Approximate values from a learned model for real and hypothetical materials (not first-principles results).

## LaMoP2 (P63/mmc), (10-15) surface
ML-r2SCAN meta-GGA results
work function: 3.32 eV